According to ML-r²SCAN, Mg2Cr7Ni6N2 in Fm-3m has a plasma frequency of 1.32 eV.
According to ML-r²SCAN, BaCaY6Pt4Rh4 in R-3m has a plasma frequency of 3.34 eV.
At the ML-r²SCAN+rVV10 level, rhombohedral In10Ag2P3Se8S4 in R3 shows a plasma frequency of 1.24 eV.
At the ML-r²SCAN level, Sr2HfIrO6 in C2/m shows a plasma frequency of 1.75 eV.
At the ML-r²SCAN level, hexagonal ThAgGa in P-62m shows a plasma frequency of 1.97 eV.
At the ML-r²SCAN level, La2PdPt in Amm2 shows a plasma frequency of 4.88 eV.
According to ML-r²SCAN, orthorhombic SmNb2N4 in Pnma has a plasma frequency of 2.54 eV.
At the ML-r²SCAN level, monoclinic Sc6SnAs3S2 in C2/m shows a plasma frequency of 3.29 eV.
At the ML-r²SCAN level, monoclinic Ag4Nb5Ga2 in P2/m shows a plasma frequency of 3.50 eV.
At the ML-r²SCAN level, Sr15Hf6Zr9Rh5 in P-4 shows a plasma frequency of 1.46 eV.
According to ML-r²SCAN, Ca2ZnPtO6 in R-3 has a plasma frequency of 1.50 eV.
At the ML-r²SCAN level, SrBaPt2Al2 in P-3m1 shows a plasma frequency of 4.73 eV.
At the ML-r²SCAN level, rhombohedral Nb3Al7 in R3m shows a plasma frequency of 1.97 eV.
According to ML-r²SCAN, hexagonal HfScAl in P63/mmc has a plasma frequency of 3.16 eV.
According to ML-r²SCAN, tetragonal NiPd2Fe in P4mm has a plasma frequency of 6.42 eV.
At the ML-r²SCAN level, monoclinic Sc12Fe9Ge13As6 in P2/c shows a plasma frequency of 1.50 eV.
According to ML-r²SCAN, from the Fermi surface, tetragonal U2Cr2Cu3Ni29Ge6 in P-4m2 has a mean plasma frequency of 1.83 eV.
At the ML-r²SCAN+rVV10 level, tetragonal Gd2Mg2InO4Te2 in I4/mmm shows a plasma frequency of 2.22 eV.
At the ML-r²SCAN+rVV10 level, Y3Re3Te2SeN3F6 in Pmmn shows a plasma frequency of 2.38 eV.
According to ML-r²SCAN, CaRu2Zn5 in Immm has a plasma frequency of 4.03 eV.
According to ML-r²SCAN+rVV10, from the Fermi surface, monoclinic Ba7Ge5In4 in P21/m has a mean plasma frequency of 1.33 eV.
According to ML-r²SCAN, Ca2Mg5SiB2 in P4/mbm has a plasma frequency of 3.30 eV.
At the ML-r²SCAN, from the Fermi surface level, AgTi6V3S18 in P-3m1 shows a mean plasma frequency of 1.29 eV.
According to ML-r²SCAN, tetragonal Co3Te32Ir9 in I4/mcm has a plasma frequency of 1.57 eV.